Zn3Re4Ge5O6N10 (space group R3m), (11-20) surface by ML-DFT (PBEsol) -> ionization energy 5.39 eV
zirconium tantalum nitride ZrTaN3 (space group Pnma), (100) surface plane by ML-r2SCAN meta-GGA -> ionization energy 5.79 eV
La3BiSe3 (space group Pnnm), (010) surface by ML-r2SCAN meta-GGA -> ionization energy 4.13 eV
zinc nickel oxide Zn2Ni11O13 (space group Immm), (011) surface plane by ML-r2SCAN meta-GGA -> ionization energy 4.55 eV
HgGaAlAs2S (space group Pmn21), (010) surface plane by ML-r2SCAN meta-GGA -> ionization energy 5.22 eV
GdTlOSe (space group P4/nmm), (101) surface plane by ML-r2SCAN meta-GGA -> ionization energy 4.16 eV
ZnHgSi2As4 (space group I-4), (100) surface plane by ML-r2SCAN+rVV10 -> ionization energy 5.14 eV
Ba3ZrO5 (space group C2/c), (30-1) surface by ML-r2SCAN meta-GGA -> ionization energy 3.45 eV
silver tin lead chloride Ag3Sn4Pb2Cl15 (space group I4/mcm), (001) surface plane by ML-r2SCAN+rVV10 -> ionization energy 6.57 eV
CoSiO3 (space group R-3), (01-15) surface plane by ML-r2SCAN meta-GGA -> ionization energy 5.48 eV
ZrSi26C27 (space group F-43m), (110) surface plane by ML-r2SCAN meta-GGA -> ionization energy 5.50 eV
LiSbPbO4 (space group Imma), (110) surface by ML-r2SCAN meta-GGA -> ionization energy 5.43 eV